Estimated by a model fitted to DFT

estimated r2SCAN+rVV10 run on cubic MgAu (110) on a tetragonal Si3Ge (112) [diamond structure (110)] substrate (remark: this method failed a lab check: work of separation) finished: work of separation = 2.04 J/m²
estimated r2SCAN+rVV10 run on Pm-3m LuMg(111) on Fd-3m C(111) (remark: this method failed a lab check: work of separation) finished: work of separation = 4.74 J/m²
estimated r2SCAN+rVV10 run on orthorhombic CaTi2O4 (001) on a rhombohedral CuRhO2 (11-20) substrate (remark: this method failed a lab check: work of separation) finished: work of separation = 2.74 J/m²
estimated r2SCAN+rVV10 run on β′-NbRu (111) on a fcc Co (111) substrate finished: work of separation = 4.36 J/m²
estimated r2SCAN+rVV10 run on Fm-3m YB12(111) on Im-3m Na(110) finished: work of separation = 1.77 J/m²
estimated r2SCAN+rVV10 run on tetragonal CaHI (001) on a cubic SrF2 (110) substrate finished: work of separation = 0.22 J/m²
estimated r2SCAN+rVV10 run on orthorhombic Rb2S3 (110) on a hexagonal LiO (10-10) substrate finished: work of separation = 0.58 J/m²
estimated r2SCAN+rVV10 run on orthorhombic Pd2B (010) on an orthorhombic CsS (101) substrate (remark: this method failed a lab check: work of separation) finished: work of separation = 0.85 J/m²
estimated r2SCAN+rVV10 run on orthorhombic Co2Si (001) on a monoclinic BaBiO3 (10-1) substrate (remark: this method failed a lab check: work of separation) finished: work of separation = 2.78 J/m²
estimated r2SCAN+rVV10 run on tetragonal FeNi (101) on a L12 Ni3Si (110) substrate finished: work of separation = 4.38 J/m²
estimated r2SCAN+rVV10 run on tetragonal MnAl (201) on an orthorhombic La2TiO5 (001) substrate (remark: this method failed a lab check: work of separation) finished: work of separation = 1.58 J/m²
estimated r2SCAN+rVV10 run on cubic YPo (100) on a tetragonal PrOBr (001) substrate (remark: this method failed a lab check: work of separation) finished: work of separation = 0.34 J/m²
estimated r2SCAN+rVV10 run on fcc Al (110) on a cubic Ge (111) substrate (remark: this method failed a lab check: work of separation) finished: work of separation = 1.72 J/m²
estimated r2SCAN+rVV10 run on rutile RuO2 (101) on a hexagonal PrBr3 (10-10) substrate (remark: this method failed a lab check: work of separation) finished: work of separation = 0.68 J/m²
estimated r2SCAN+rVV10 run on Pm-3m HfIr3(100) on P63/mmc NbSe2(0001) finished: work of separation = 2.52 J/m²
estimated r2SCAN+rVV10 run on ε-Cu15Si4 (110) on a cubic Na2S (110) substrate (remark: this method failed a lab check: work of separation) finished: work of separation = 1.35 J/m²
estimated r2SCAN+rVV10 run on pyrite-type CuS2 (110) on a tetragonal Pd4Se (100) substrate finished: work of separation = 2.48 J/m²
estimated r2SCAN+rVV10 run on anti-ThCr2Si2-type La2BiO2 (101) on a rhombohedral KSmS2 (0001) substrate (remark: this method failed a lab check: work of separation) finished: work of separation = 0.68 J/m²
estimated r2SCAN+rVV10 run on monoclinic Ta2Te3 (20-1) on a cubic KBr (100) substrate (remark: this method failed a lab check: work of separation) finished: work of separation = 0.22 J/m²
estimated r2SCAN+rVV10 run on cubic LaRh2 (111) on a rhombohedral Bi (0001) substrate finished: work of separation = 2.06 J/m²
estimated r2SCAN+rVV10 run on P-6m2 MoP(10-11) on P63/mmc MnSb(10-10) finished: work of separation = 2.26 J/m²
estimated r2SCAN+rVV10 run on hexagonal NbN (10-10) on a tetragonal ZnGa2Te4 (100) substrate (remark: this method failed a lab check: work of separation) finished: work of separation = 0.34 J/m²
estimated r2SCAN+rVV10 run on trigonal Ni2In3 (10-10) on a cubic ZrIr3 (100) substrate finished: work of separation = 3.81 J/m²
estimated r2SCAN+rVV10 run on delafossite PtCoO2 (01-12) on a cubic CoCr2O4 (110) substrate (remark: this method failed a lab check: work of separation) finished: work of separation = 1.64 J/m²
estimated r2SCAN+rVV10 run on cubic YIr2 (100) on a hexagonal Nb2AlC (0001) substrate finished: work of separation = 4.84 J/m²
estimated r2SCAN+rVV10 run on cubic SiGe (110) on an orthorhombic SrGd2O4 (001) substrate finished: work of separation = 1.35 J/m²
estimated r2SCAN+rVV10 run on tetragonal CuAl2 (101) on a cubic RbF (100) substrate (remark: this method failed a lab check: work of separation) finished: work of separation = 0.55 J/m²
estimated r2SCAN+rVV10 run on orthorhombic Zr3AlN (001) on a cubic RuAl (100) substrate finished: work of separation = 5.63 J/m²
estimated r2SCAN+rVV10 run on P63/mmc Mg(0001) on R-3m BaTiF6(11-20) (remark: this method failed a lab check: work of separation) finished: work of separation = 0.48 J/m²
estimated r2SCAN+rVV10 run on monoclinic ZnWO4 (010) on a trigonal CaSb2O6 (11-20) substrate finished: work of separation = 1.39 J/m²
estimated r2SCAN+rVV10 run on tetragonal Hf3Si2 (111) on a monoclinic CuAl (10-1) substrate finished: work of separation = 3.21 J/m²
estimated r2SCAN+rVV10 run on γ′-Cu3Al (100) on a tetragonal Li2CN2 (101) substrate (remark: this method failed a lab check: work of separation) finished: work of separation = 0.49 J/m²